Machine-learning estimates, not calculations

ML-predicted HSE06 predicts that the Ba_Zr-W_Zr pair in monoclinic ZrO2 (remark: shallow levels aren't counted) has a transition level for +3/+2 relative to the VBM of 0.27 eV.